A fitted model's guesses for materials that may not exist (not first-principles results):

Sn/GaN(000-1) Schottky junction by ML-r2SCAN with HSE06 band edges (remark: this method failed a lab check) => electron barrier 1.10 eV
TiGe2/β-Ga2O3(100) Schottky junction by ML-r2SCAN with HSE06 band edges (remark: this method failed a lab check) => electron barrier 0.28 eV
LaGe/InGaP2(001) Schottky junction by ML-r2SCAN with HSE06 band edges (remark: this method failed a lab check) => electron barrier 0.54 eV
Mg2La/SiGe(110) Schottky junction by ML-r2SCAN with HSE06 band edges (remark: this method failed a lab check) => electron barrier 0.63 eV
Fe3Si/AlN(0001) Schottky junction by ML-r2SCAN with HSE06 band edges (remark: this method failed a lab check) => electron barrier 2.45 eV
Be5Au on ZnS(001) by ML-r2SCAN with HSE06 band edges (remark: this method failed a lab check) => electron barrier 1.02 eV
W5Si3 on GaN(10-10) by ML-r2SCAN with HSE06 band edges (remark: this method failed a lab check) => electron barrier 0.70 eV
OsB2/Si(001) Schottky junction, with segregated Te by ML-r2SCAN with HSE06 band edges (remark: this method failed a lab check) => electron barrier 0.34 eV
LaNi3 on In2AsP(001) by ML-r2SCAN with HSE06 band edges (remark: this method failed a lab check) => electron barrier -0.39 eV
V3Pt/InGaP2(110) Schottky junction by ML-r2SCAN with HSE06 band edges (remark: this method failed a lab check) => electron barrier 0.79 eV
TiZn3 on Si(110) by ML-r2SCAN with HSE06 band edges (remark: this method failed a lab check) => electron barrier 0.34 eV
TaPt3/GaP(001) Schottky junction by ML-r2SCAN with HSE06 band edges (remark: this method failed a lab check) => electron barrier 1.17 eV
Sr5Si3/BeTe(001) Schottky junction by ML-r2SCAN with HSE06 band edges (remark: this method failed a lab check) => electron barrier 1.32 eV
TiIr/GaN(000-1) Schottky junction by ML-r2SCAN with HSE06 band edges (remark: this method failed a lab check) => electron barrier 0.70 eV
TiPt3/H-terminated diamond(001) Schottky junction by ML-r2SCAN with HSE06 band edges (remark: this method failed a lab check) => electron barrier 4.90 eV
ZrPt3/diamond(111) Schottky junction by ML-r2SCAN with HSE06 band edges (remark: this method failed a lab check) => electron barrier 4.25 eV
Ti2Pd3/AlN(000-1) Schottky junction by ML-r2SCAN with HSE06 band edges (remark: this method failed a lab check) => electron barrier 2.35 eV
ScIr2/Si(110) Schottky junction, with segregated Pt by ML-r2SCAN with HSE06 band edges (remark: this method failed a lab check) => electron barrier 0.63 eV
Y3Ge5/H-terminated diamond(001) Schottky junction by ML-r2SCAN with HSE06 band edges (remark: this method failed a lab check) => electron barrier 4.05 eV
PdCu/GaP(001) Schottky junction by ML-r2SCAN with HSE06 band edges (remark: this method failed a lab check) => electron barrier 1.27 eV
ZrCr2/Cd2SeTe(110) Schottky junction by ML-r2SCAN with HSE06 band edges (remark: this method failed a lab check) => electron barrier -0.27 eV
Zr3In/SiGe(110) Schottky junction by ML-r2SCAN with HSE06 band edges (remark: this method failed a lab check) => electron barrier 0.52 eV
NiB/SiGe(110) Schottky junction by ML-r2SCAN with HSE06 band edges (remark: this method failed a lab check) => electron barrier 0.69 eV
MgAg/AlGaN2(0001) Schottky junction by ML-r2SCAN with HSE06 band edges (remark: this method failed a lab check) => electron barrier 1.82 eV